{"formula": "Hf4GeN2", "sg": "Cmcm, No. 63", "xc": "ML-r2SCAN meta-GGA", "formation energy with spin-orbit coupling [eV/atom]": -1.33}
{"formula": "Cs2SbBr3F2", "sg": "P-1, No. 2", "xc": "ML-r²SCAN+rVV10", "formation energy with spin-orbit coupling [eV/atom]": -1.99}
{"formula": "Ta2Nb5W intermetallic", "sg": "I4/mmm, No. 139", "xc": "ML-r2SCAN meta-GGA", "formation energy with spin-orbit coupling [eV/atom]": 0.01}
{"formula": "Ag6Zn12Sc3HfY2", "sg": "Cm, No. 8", "xc": "ML-r2SCAN meta-GGA", "formation energy with spin-orbit coupling [eV/atom]": -0.27}